Values estimated by a neural network (not calculations)

crystal & space group & system & functional & remark & result \\
\hline
RaAg₂GeO₄ & I222 & - & ML-r2SCAN & - & predicted electronic band gap 0.69 eV \\
CaTi4Ba3O12 & I4mm & - & ML-r2SCAN & - & E_f -3.43 eV per atom \\
W(110) on GeO2(101) (rutile structure) & - & - & ML-r²SCAN+rVV10 with HSE06 band edges & - & n-SBH 0.50 eV \\
monolayer α-In2Se3 (tetrahedral In down) on HfTe2 & - & - & ML-r²SCAN+rVV10 & - & unrelaxed interfacial cleavage energy 0.26 J/m^2 \\
Mg5Sc8Co4Ru & P-4m2 & - & ML-r2SCAN & - & ωp 2.17 eV \\
amorphous Al₀.₇₇Ca₀.₁₃Si₀.₁O₁.₄₈₅ & - & - & ML-r²SCAN+rVV10 & a learned potential made the glass & mass density 2.99 g/cc \\
LiSr₄B₃N₆ & Im-3m & neutral nitrogen vacancy, N-rich & ML-r2SCAN & - & defect formation energy 4.16 eV \\
AlGaN (Al content 62.5%)/InAlN (In content 31.25%) interface, strained to In₀.₁₄Al₀.₈₆N (10−10) & - & - & ML-HSE06 with spin–orbit coupling & this method failed a lab check & conduction-band edge of In₀.₃₁₂₅Al₀.₆₈₇₅N above that of Al₀.₆₂₅Ga₀.₃₇₅N -0.93 eV \\
amorphous P₀.₇₈Zn₀.₂₂O₂.₁₇ & - & - & ML-r²SCAN+rVV10 & a learned potential made the glass & energy of formation -2.25 eV per atom \\
Sb₃OSe₃ & P6₃/m & (11-20) slab & ML-r²SCAN+rVV10 & - & E_surf 0.26 J/m^2 \\
interface between Pt₃Sn(111) and rutile-type SnO₂(101) & - & - & ML-r²SCAN+rVV10 with HSE06 band edges & - & n-SBH 0.33 eV \\
CaLa2HfO6 & Cmm2 & - & ML-r2SCAN & - & bulk modulus B0 131 GPa \\
CaNiO₂ & R-3m & (10-14) slab & ML-r²SCAN+U & - & IP 4.27 eV \\
In₀.₁₈₇₅Ga₀.₈₁₂₅As₀.₃₇₅P₀.₆₂₅/GaAsP (P content 12.5%) interface, strained to InP (001) & - & - & ML-HSE06 with spin–orbit coupling & this method failed a lab check & valence-band edge of In₀.₁₈₇₅Ga₀.₈₁₂₅As₀.₃₇₅P₀.₆₂₅ above that of GaAs₀.₈₇₅P₀.₁₂₅ -0.16 eV \\
4H-SiC–Mg₀.₈Sr₀.₂O interface & - & - & ML-r²SCAN with hybrid band edges & a learned potential made the glass; this method failed a lab check & conduction-band edge of Mg₀.₈Sr₀.₂O₁ above that of 4H-SiC -0.22 eV \\
PdZrF₆ & Fm-3m & (100) slab, from the bulk band edges & ML-r2SCAN & - & IP 8.44 eV \\